Machine-learning estimates, not calculations

According to estimated r2SCAN+rVV10, a tetragonal Mo$_5$Si$_3$(110)/hexagonal MoP(0001) stack has a work of separation of 4.8 J/m². According to estimated r2SCAN+rVV10, AgMg(110) on a tungsten carbide-structured MoC(10$\bar{1}$1) substrate (remark: this method has passed no lab check, and failed one on pairs that react) has a work of separation of 2.5 J/m².